Crystal & Symmetry & System & Theory & Remark & Result \\
\hline
BN₂O₃Y₃ & R3m & - & ML-r2SCAN & - & static relative permittivity 13.0 \\
Al₄Ba₃O₉ & P1̄ & calcium dopant on an aluminum site & ML-HSE06 & further charges may be stable & charge-state transition level (0/1-) referenced to the VBM 1.05 eV \\
Y24Bi7Te4As12O & R3m & - & ML-r²SCAN+rVV10 & - & E_f -1.59 eV atom⁻¹ \\
Co(0001) on WB(112) (α-MoB structure) & - & - & ML-r²SCAN+rVV10 & this method failed a lab check & interfacial cleavage energy 4.37 J m⁻² \\
Be₄C₆K₆Mg₂O₂₁ & R3̄m & - & ML-r2SCAN & - & high-frequency dielectric constant ε_∞ 2.44 \\
Y₂C (0001)/HfO₂ (010) [Pbca] junction & - & - & ML-r²SCAN+rVV10 & this method failed a lab check & work of separation (WoS) 2.50 J m⁻² \\
Fm-3m Co2MnSi(111) on P63/mmc SrCuAs(11-20) & - & - & ML-r²SCAN+rVV10 & this method failed a lab check & work of separation (WoS) 2.46 J m⁻² \\
RhRuScSi₂ & I4̄m2 & - & ML-r2SCAN & - & predicted energy gap 0.00 eV \\
glassy Al₀.₅₁Y₀.₃₆Si₀.₁₃O₁.₅₆₅ & - & - & ML-r2SCAN & a learned potential made the glass & static relative permittivity 11.3 \\
YIn & Pnma & (001) surface & ML-r2SCAN & - & WF 3.52 eV \\
Hf₃O₈Pd(111̄) & P2 & - & ML-r2SCAN & - & surface energy γ 1.51 J m⁻² \\
GaAs₀.₇₅P₀.₂₅/In₀.₁₂₅Al₀.₇₅Ga₀.₁₂₅P₀.₈₁₂₅Sb₀.₁₈₇₅ heterojunction on a (001) GaAs₀.₆₂₅Sb₀.₃₇₅ substrate & - & - & ML-HSE06 with spin–orbit coupling & this method failed a lab check & VBO (GaAs₀.₇₅P₀.₂₅ relative to In₀.₁₂₅Al₀.₇₅Ga₀.₁₂₅P₀.₈₁₂₅Sb₀.₁₈₇₅) 0.37 eV \\
Br₆RbTlZr & P3̄1c & - & ML-r²SCAN+rVV10 & - & effective mass of electrons 8.1 m_0 \\
CuF₆Na & R3̄ & - & ML-r²SCAN+rVV10 & - & bulk elastic modulus 26.8 GPa \\
HgFeCl4 & P-1 & (210) surface & ML-r²SCAN+rVV10 & - & surface energy γ 0.21 J m⁻² \\
PtSi (011)/Ca₂GeO₄ (010) junction, lattice match 2 & - & - & ML-r²SCAN+rVV10 & this method failed a lab check & work of separation (WoS) 1.57 J m⁻² \\
Cr₃Ga₅O₁₂ & P3̄c1 & - & ML-r²SCAN+U & - & bulk elastic modulus 224 GPa \\
Ca5MgS6 & C2/m & - & ML-r²SCAN+rVV10 & without LO-TO splitting & maximum zone-center phonon frequency (no LO-TO splitting) 308 cm^-1 \\
In₀.₃₇₅Ga₀.₆₂₅As₀.₈₁₂₅Sb₀.₁₈₇₅/In₀.₂₅Ga₀.₇₅As₀.₅₆₂₅Sb₀.₄₃₇₅ heterojunction on a (001) InP substrate & - & - & ML-HSE06 with spin–orbit coupling & this method failed a lab check & VBO (In₀.₃₇₅Ga₀.₆₂₅As₀.₈₁₂₅Sb₀.₁₈₇₅ relative to In₀.₂₅Ga₀.₇₅As₀.₅₆₂₅Sb₀.₄₃₇₅) -0.21 eV \\
RhZn₆(331) & Fm3̄m & - & ML-r2SCAN & - & WF 4.26 eV \\
LaNiCu2 & R3m & (21-31) surface & ML-r2SCAN & - & WF 3.22 eV \\
Zr₃Ir deposited on a-Al₂O₃ & - & - & ML-r2SCAN & a learned potential made the glass; this method failed a lab check & effective work function 3.65 eV \\
Ga₃HfIr₂Rh₂Y & P4̄m2 & - & ML-r2SCAN & - & E_f -0.86 eV atom⁻¹ \\
Cd₂₈Li₃Se₃₂V & P4̄3m & - & ML-r²SCAN+rVV10 & without LO-TO splitting & maximum zone-center phonon frequency (no LO-TO splitting) 284 cm^-1 \\